| formula | theory | remark | formation energy E<sub>f</sub> [eV/atom] |
|---|---|---|---|
| amorphous Ba86Ti14 oxide | ML-r²SCAN+rVV10 | a learned potential made the glass | -2.98 |
| amorphous Ga<sub>14</sub>Te<sub>71</sub>Se<sub>15</sub> | ML-r²SCAN+rVV10 | a learned potential made the glass | -0.07 |